# Predictions of a model fitted to DFT for materials that may not exist (not first-principles results)

Formula & Theory & Remark & Conduction band step from In$_{0.125}$Al$_{0.3125}$Ga$_{0.5625}$As to AlAs$_{0.625}$Sb$_{0.375}$ [eV] \\
\hline
In$_{0.125}$Al$_{0.3125}$Ga$_{0.5625}$As/AlAs$_{1-x}$Sb$_{x}$ (x = 0.375), (001) orientation, at the in-plane lattice constant of InP & ML-HSE06 with spin–orbit coupling & this method failed a lab check & 0.36 \\